# Values estimated by a neural network for possibly hypothetical materials (not simulated directly)

F-43m SiC(110) on P-31m CaSb2O6(10-12); ML-r2SCAN+rVV10; shortest distance across: 1.61 Å
tetragonal MgMn2Sb2 [I4/mmm]; ML-r2SCAN+rVV10; lead of parallel spins over the best other order: -262 meV per magnetic atom
monoclinic TlSnCl3 [P2_1/c]; ML-r2SCAN+rVV10 shifted to the HSE06 gap; direct absorption at 589 nm: 0.0 per μm
rhombohedral Sc2TeSe2 [R3m], neutral Se monovacancy; ML-r2SCAN+rVV10; change of the net moment by a vacancy: 0.008 μB
triclinic C30H16Te4 [P-1]; ML-r2SCAN+rVV10 shifted to the HSE06 gap; refractive index at long wavelengths: 2.25
CoS2 (100)/AlN (10-10) interface; ML-r2SCAN+rVV10 with HSE06 band edges (remark: this method failed a lab check); hole barrier: 2.30 eV
ThSiO4 [Cc]; ML-r2SCAN+rVV10; density: 6.91 g/cm³
tetragonal CaSnF4 [P4/mmm]; ML-r2SCAN; universal anisotropy index: 0.62
monoclinic ZnInGaO2S2 [C2]; ML-r2SCAN+rVV10 shifted to the HSE06 gap; refractive index at long wavelengths: 2.19
triclinic KTlHfTe3 [P1], Eu on the Tl site, Δμ at the growth limit of lowest defect ΔH_f; ML-r2SCAN with HSE06 band edges (remark: further charges may be stable); formation energy with Fermi level at valence band top (charge +1): -0.09 eV
tetragonal Sr2NiPd4Si3 [P-4m2]; ML-r2SCAN; density: 6.79 g/cm³
tetragonal HfPd4Al5 [P4/mmm]; ML-r2SCAN; interband ε2 (3 eV): 8.6
orthorhombic KLiBr2 [Cmcm], (001) facet; ML-r2SCAN+rVV10; filled surface states above valence top: 0.346 eV
trigonal Ca2Sc2O5 [P-3m1]; ML-r2SCAN+SOC; valence spin splitting: 0.00 meV
monoclinic BaTa2O6 [C2/c], O interstitial; ML-DD-RSH-CAM (remark: further charges may be stable); transition level below conduction band (+1/0): 4.14 eV
cubic Ga2Pb2O7 [Fd-3m]; ML-r2SCAN+rVV10; Young's modulus: 182 GPa
GaV3O9 [C2/c]; ML-r2SCAN; electron polaron binding: 311 meV
NbAgGa [Amm2]; ML-r2SCAN; cohesive energy with spin-orbit coupling: 4.17 eV/atom
hexagonal Pd6AuSb [P-6m2]; ML-r2SCAN; elastic constant (C13): 129 GPa
tetragonal Tl10Si3Sn2Pt15S30 [P4_2]; ML-r2SCAN; hole mass (in the ab plane): 2.19 m_e
hexagonal GeC [P6_3mc], Al on the C site, Δμ at the growth limit of lowest defect ΔH_f; ML-r2SCAN with HSE06 band edges (remark: further charges may be stable); formation energy with Fermi level at valence band top (charge +2): 5.57 eV
cubic BaCaTi2O6 [Fm-3m]; ML-r2SCAN; mean sound speed: 5.27 km/s
monoclinic Na3NpI2Cl6 [C2/m]; ML-r2SCAN+U shifted to the HSE06 gap; direct absorption at 589 nm: 9.0 per μm
hexagonal Ba4InCo4Hg3F28 [P6_3mc], for T = 300 K; ML-r2SCAN+U; median speed (heat carriers): 1.70 km/s